Machine-learning estimates, not calculations

formula	method	remark	work of separation [J/m²]
P2/c InTaO4(110) on Pm-3m Sr3BiN(110)	estimated r²SCAN+rVV10	-	1.9
InP(111)B/Li2Te(111) stack	estimated r²SCAN+rVV10	-	0.7
I4/m Zr5Te4(110) on P63/mmc CaIn2P2(10-12)	estimated r²SCAN+rVV10	this method failed a lab check: work of separation	1
SrMg2Sb2(0001)/NaH(100) stack	estimated r²SCAN+rVV10	-	0.6
Rh(111)/TmMg(110) stack	estimated r²SCAN+rVV10	-	4.4
TiB2(10-11)/VB2(10-11) stack	estimated r²SCAN+rVV10	-	6.2
CuAl2(101)/ScSi(010) stack	estimated r²SCAN+rVV10	-	2
Sr(0001)/MgAl2O4(111) stack	estimated r²SCAN+rVV10	this method failed a lab check: work of separation	2.6
Au(111)/NiAs(10-10) stack	estimated r²SCAN+rVV10	-	1.6
TiGa3(001)/MgTiO3(01-12) stack	estimated r²SCAN+rVV10	this method failed a lab check: work of separation	2
Fm-3m Au(110) on P4/nmm SrHCl(001)	estimated r²SCAN+rVV10	this method failed a lab check: work of separation	0.5
P-3m1 MgAl2C2(0001) on R3m ZrCl2(0001)	estimated r²SCAN+rVV10	-	0.3
Ba2TiO4(001)/LiO(10-10) stack	estimated r²SCAN+rVV10	-	1
cubic GeTe(110)/YCuO2(11-20) stack	estimated r²SCAN+rVV10	-	0.8
Ama2 Sr2SnS4(010) on P21/c As2S3(010)	estimated r²SCAN+rVV10	-	0.4
Pm-3m FeCo(110) on P-3m1 SiTe2(01-11)	estimated r²SCAN+rVV10	-	2.5
Im-3m K(110) on P42/mnm TaO2(110)	estimated r²SCAN+rVV10	-	0.9
Cu(111)/rhombohedral GeTe(11-20) stack	estimated r²SCAN+rVV10	this method failed a lab check: work of separation	1.6
AlB2(10-11)/Nb2Se3(10-1) stack	estimated r²SCAN+rVV10	-	0.6
P63/mcm Ti5Si3(0001) on R-3m Sb2Te2Se(0001)	estimated r²SCAN+rVV10	this method failed a lab check: work of separation	2.3
Tm(10-10)/TaRu(101) stack	estimated r²SCAN+rVV10	-	3.5
CaAg(001)/B13C2(0001) stack	estimated r²SCAN+rVV10	-	2.6
Sn(100)/CuAu(110) stack	estimated r²SCAN+rVV10	-	1.9
P63/mmc Os(0001) on Cmc21 Si2N2O(100)	estimated r²SCAN+rVV10	this method failed a lab check: work of separation	2.7
rhombohedral MoS2(0001)/Bi2TeO5(100) stack	estimated r²SCAN+rVV10	-	0.4
Ti(10-11)/CsS(011) stack	estimated r²SCAN+rVV10	this method failed a lab check: work of separation	2.1
NiTe2(0001)/Pd20Te7(11-20) stack	estimated r²SCAN+rVV10	-	1.3
I41md TaAs(103) on Cmcm TiSi2(010)	estimated r²SCAN+rVV10	-	2.6
R-3 ZnPtF6(01-12) on P42/mnm TiO2(110)	estimated r²SCAN+rVV10	-	0.3
Pt2Si(101)/CdZnTe2(100) [zincblende (110)] stack	estimated r²SCAN+rVV10	this method failed a lab check: work of separation	1
Im-3m Mo(100) on I-4 Ni3P(110)	estimated r²SCAN+rVV10	-	4
Th(100)/BaCu4S3(021) stack	estimated r²SCAN+rVV10	this method failed a lab check: work of separation	2.4